The following values are all machine-learning estimates of the named functional's results, rather than calculations or measurements. Some random noise has been added.

For reference, the ML-HSE06 neutral-pair binding energy (positive when the pair is more stable than its separate neutral parts) for the product of an extra S atom between lattice sites falling into a vacant O site in Sc2O3 (Ia-3) is about 7.3 eV.
If ML-HSE06 is used for a single Hf interstitial and the C interstitial in adjacent positions in the GeO2 (P3121) lattice, the resulting association energy (energy released on pairing, with all species neutral) is about 1.7 eV.
Going by ML-HSE06, the pair binding strength (energy by which the neutral pair lies below its separate neutral constituents) for a pair of adjacent defects in fluorite CaF2 comprising a single W interstitial and Na on the Ca sublattice should be 7.6 eV.
The neutral complex binding energy obtained with ML-HSE06 for zinc-blende ZnTe containing a single vanadium atom replacing Zn and the C-on-Te substitution as nearest neighbours is 3.13 eV.
When one Mn atom in an interstitial position in the first coordination shell of Ni at an interstitial site in Sc2O3 (Ia-3) is treated with ML-HSE06, the binding energy (separated minus paired, all defects neutral) is about 1.3 eV.
The ML-HSE06 data give the binding energy for a single Se atom replacing O paired with the S interstitial at nearest-neighbour distance in BeO (P63mc) (remark: all defects neutral) as about 1.06 eV.
The ML-HSE06 value of the defect-defect binding energy for Co occupying one Al site in the first coordination shell of the Se-on-O substitution in Al2O3 (R-3c) (remark: all defects neutral) is 1.37 eV.
Our ML-HSE06 estimate of the neutral binding energy (referenced to the two isolated neutral defects, positive if pairing is favoured) for the nearest-neighbour configuration of the Mo_i defect and Hf at an interstitial site in zinc-blende BAs is 1.9 eV.
The binding energy (energy released when two neutral defects form a neutral pair) obtained with ML-HSE06 for the nearest-neighbour pair of Ag on the Zn sublattice and the B_i defect in ZnSe is 2.72 eV.
In the ML-HSE06 description of a defect pair in monoclinic ZrO2 with an interstitial O atom next to the Ca-on-Zr substitution, the binding energy (energy released when two neutral defects form a neutral pair) is about 1.0 eV.
Result for a defect pair in hexagonal La2O3 with substitutional P on the O site next to the As-on-La substitution, ML-HSE06 level, neutral complex binding energy: 3.4 eV.
The ML-HSE06 prediction for the binding energy (separated minus paired, all defects neutral) of the nearest-neighbour configuration of a single Si atom replacing Zn and the V_O defect in wurtzite ZnO is -0.5 eV.
The ML-HSE06 data give the pair binding energy for the 1NN complex of Ta substituting for Zn with an empty Zn lattice site in ZnTe (remark: all defects neutral) as 2.9 eV.
